# Estimates from a network trained on simulations for possibly hypothetical materials (not calculations)

Ni in Ta at 600 K
functional: ML-DFT (r2SCAN)
free energy of segregation to grain boundaries: -1.31 eV

Sr2SiZrO6 [#6]
functional: ML-DFT (r2SCAN)
hole mass: 2.29 m_e